compound  theory  remark  work of separation [J/m2]
TiN(001) on C-ended MoC(0001) (tungsten carbide structure)  ML-r2SCAN+rVV10  this method failed a lab check  4.31